At the ML-r²SCAN level, a Ti2AlN/GaSb (001) stack shows an interface energy E_int of 0.0 J/m².
According to ML-r²SCAN, an YCu2/InAlAs2 (110) stack has an interface energy E_int of -0.7 J/m².